ML-DFT (r2SCAN) gives Tc3Sn/a-HfSiO4 (remark: a learned potential made the glass) a unrelaxed work of separation of 0.43 J/m².
ML-DFT (r2SCAN) gives AlOs/a-HfO2 (remark: a learned potential made the glass) a unrelaxed work of separation of 2.61 J/m².